Surrogate-model predictions

Within estimated r2SCAN+rVV10, cubic PbTiO₃ (110) deposited on cubic LiZnN (110) is found to have a work of separation of 1.54 J/m².